Predictions of a model fitted to DFT

According to ML-r²SCAN+rVV10, monolayer HfSe2 on Ru(0001) has an unrelaxed W_sep of 1.4 J/m².